Machine-learning estimates, not calculations

Formula & Symmetry & System & Functional & Migration barrier [eV] \\
\hline
ZnSe & F-43m & Mn migration by the interstitial mechanism, zinc-blende, charge +2 & ML-predicted r2SCAN & 0.57 \\
bulk 2H-WS2 & P63/mmc, #194 & interstitial Cl (Cl_i) diffusion, singly positive & ML-HSE06 & 0.85 \\
rhombohedral YOF & R-3m, #166 & interstitial Ru (Ru_i) diffusion, singly positive & estimated r2SCAN & 2.12 \\
Al2O3 & R-3c & C migration by the interstitial mechanism, corundum, charge +2 & estimated r2SCAN & 3.14 \\
TiSi2 & Fddd & Co migration by the vacancy mechanism, C54, on Si's site, paired with a vacancy of Si & ML-predicted r2SCAN & 1.24 \\
bixbyite Y2O3 & Ia-3, #206 & Ni–vacancy pair moving on the Y sublattice, doubly negative & ML-r2SCAN & 2.39 \\
Si2N2O & Cmc21 & In migration by the interstitial mechanism, orthorhombic, charge +3 & ML-estimated HSE06 & 0.96 \\
zinc-blende BN & F-43m, #216 & interstitial Lu (Lu_i) diffusion, triply positive & surrogate r2SCAN & 2.58 \\
monoclinic ZrO2 & P21/c, #14 & interstitial Sr (Sr_i) diffusion, doubly positive & ML-predicted r2SCAN & 2.28 \\
α-quartz SiO2 & P3221, #154 & interstitial C (C_i) diffusion, doubly negative & estimated r2SCAN & 1.72 \\
SnO2 & P42/mnm & K migration by the interstitial mechanism, rutile, charge +1 & estimated r2SCAN & 0.37 \\
Ag & - & Na–vacancy pair moving on the Ag sublattice & ML-estimated r2SCAN & 0.95 \\
TiC & Fm-3m & Ru migration by the vacancy mechanism, rock-salt, on C's site, paired with a vacancy of C & ML-predicted r2SCAN & 4.61 \\
ordered zinc-blende SiGe & F-43m, #216 & interstitial vanadium diffusion, doubly positive & ML-predicted r2SCAN & 1.45 \\
hexagonal La2O3 & P-3m1, #164 & Re–vacancy pair moving on the La sublattice, net charge -4 & ML-HSE06 & 2.22 \\
β-Si3N4 & P63/m, #176 & Te–vacancy pair moving on the N sublattice, doubly positive & estimated r2SCAN & 5.04 \\